a (100)-oriented BaSbSc₄SnTe₄ surface (space group P2/m) was studied in ML-r²SCAN+rVV10, where its specific surface energy equals 0.55 J/m². Bi₂MoO₆ (space group I4̄2m) was studied in ML-HSE, where its ε(0) equals 38.3. Within ML-HSE, ZnCdTePb2WO2 (space group C2/m) is found to have a predicted electronic band gap of 0.00 eV. the PtI₂ bilayer was studied in ML-r²SCAN+rVV10 (remark: this method failed a lab check), where its W_sep equals 0.313 J/m². YPt₃/AlN (0001) was studied in ML-r²SCAN with HSE06 band edges (remark: this method failed a lab check), where its Schottky barrier Φ_n equals 2.98 eV. Within ML-r²SCAN, a (101)-oriented Rh₂SbTi surface (space group I4/mmm) is found to have a r²SCAN adsorption energy of C of 2.50 eV. Mg₃Sc₂Zr (space group P4/mmm) was studied in ML-r²SCAN, where its plasma energy equals 3.05 eV. HfZn₂/AlGaN₂ (101̄0) was studied in ML-r²SCAN, where its areal energy density of the interface equals -0.07 J/m². zirconium in rhodium at 750 K was studied in ML-r²SCAN, where its free energy of solute segregation to grain boundaries equals -0.54 eV. Within ML-r²SCAN, GaGe₂Zr (space group P4/nmm) is found to have an electrical resistivity at 300 K of 25.9 micro-ohm cm. V on Ca's site in CaZnSi2O6 (space group C2/c) (in the growth that favours it most) was studied in ML-r²SCAN with HSE06 band edges (remark: further charges may be stable), where its formation energy for E_F in the middle of the band gap equals 0.74 eV. As₃AuCu₄Sr₂ (space group P4̄m2) was studied in ML-r²SCAN, where its predicted electronic band gap equals 0.00 eV. Ba₂CaCoF₁₄Pd₂ (space group C2/c) was studied in ML-r²SCAN+U, where its conduction-band effective mass equals 21.0 mₑ. an a-Hf₀.₉Ho₀.₁O₁.₉₅/GaN stack was studied in ML-r²SCAN with hybrid band edges (remark: a learned potential made the glass; this method failed a lab check; 4f levels left out), where its band offset CBM(Hf₀.₉Ho₀.₁O₁.₉₅) − CBM(GaN) equals 1.85 eV. S vacancy in Nd3NiAlS7 (space group P63) was studied in ML-HSE (remark: further charges may be stable; 4f levels left out), where its acceptor level (-/0) above E_v equals 2.52 eV. Al₂FeMn₂NiPt₂ (space group P1) was studied in ML-r²SCAN, where its ΔH_f equals -0.59 eV/atom.